At the ML-HSE06 hybrid DFT level, Tl2S3 [Cmc21] shows an estimated band-gap energy of 1.25 eV. According to ML-r²SCAN+rVV10, BaCu2O4 [C2/m] has a bulk modulus of 61 GPa. At the ML-r²SCAN with hybrid band edges level, the Ti0.9Sm0.1O1.95/4H-SiC heterojunction (remark: a learned potential made the glass; this method failed a lab check; 4f levels left out) shows an electron tunneling barrier of -0.42 eV. At the ML-HSE06 on a learned potential's paths level, interstitial cobalt (Co_i) diffusion in PtCoCuS4 [Imma] (ion charge: 2, path: the easiest) shows a diffusion barrier of 1.09 eV. At the ML-r²SCAN+rVV10 level, Al2InSbAs2 [C2] shows an electron effective mass m* of 0.160 mₑ. According to ML-r²SCAN+rVV10, NbNaTe2 [R3m] has a static εr of 17.0. According to ML-r²SCAN+rVV10, glassy niobium tantalum magnesium oxide (Nb0.69Ta0.22Mg0.09O2.365) (remark: a learned potential made the glass) has a formation energy of -2.90 eV per atom. At the ML-r²SCAN+rVV10 level, glassy hafnium yttrium zirconium oxide (Hf0.75Y0.17Zr0.08O1.915) (remark: a learned potential made the glass) shows a Young modulus of 143 GPa. According to ML-r²SCAN with HSE06 band edges, Ti2Cu3 on InGaP2(001) (remark: this method failed a lab check) has an n-type barrier height of 0.72 eV. According to ML-HSE06 hybrid DFT, Hf3Zr3GeBiTe [Fdd2] has an estimated band-gap energy of 0.00 eV. At the ML-r2SCAN meta-GGA level, Bi3BeGd3O10 [I4mm] shows an electron effective mass m* of 0.42 mₑ. At the ML-r2SCAN meta-GGA level, RuSe4 [P2/m] shows a bulk modulus of 51.4 GPa. According to ML-r2SCAN meta-GGA, a (100)-oriented ZrSr2GeO6 surface [Fm-3m] has a VBM depth below vacuum of 4.95 eV. According to ML-r²SCAN with HSE06 band edges, interstitial Sb in Sc6Ti4Bi5Sb5Pd10 [P1] (remark: further charges may be stable) has a (+/0) donor level above the valence band of 0.37 eV. According to ML-HSE06 hybrid DFT, the neutral point defect V_O in PuSrNa2O4 [P2/m] (under oxygen-rich conditions) has a formation enthalpy of 5.51 eV. At the ML-r²SCAN with hybrid band edges level, the Al0.8In0.2O1.5/Ga2AsSb heterojunction (remark: a learned potential made the glass; this method failed a lab check) shows an electron tunneling barrier of 1.25 eV. According to ML-r²SCAN+rVV10, C2O7S [C2] has an estimated band-gap energy of 4.84 eV. At the ML-r²SCAN+rVV10 level, Al2TeAs4 [I4/m] shows an average LTC at 300 K excluding isotope scattering, from r2SCAN Boltzmann transport calculations of 10.3 W/(m K). At the ML-r²SCAN+rVV10 level, Cs3SeO2 [R3m] shows an estimated band-gap energy of 1.42 eV. According to ML-r²SCAN+rVV10, glassy Te-Se-Sb (19 at.% Se and 17 at.% Sb, balance Te) (remark: a learned potential made the glass) has a formation energy of 0.03 eV per atom. According to ML-r²SCAN+U, CoPbSiO4 [P63] (remark: without LO-TO splitting) has an ω_max(Γ) of 1018 1/cm. At the ML-r²SCAN+rVV10 level, Y(0001) on WSi-ended W5Si3(110) (W5Si3 structure) (remark: this method failed a lab check) shows a work of interfacial separation per unit area of 3.57 J m⁻². According to ML-r2SCAN meta-GGA, a (310)-oriented AlRhLa2O6 surface [C2/m] has a VBM depth below vacuum of 4.97 eV. At the ML-r2SCAN meta-GGA level, crystalline Ru3Pd in contact with ZrO2 (remark: a learned potential made the glass) shows an unrelaxed work of separation of 1.51 J m⁻².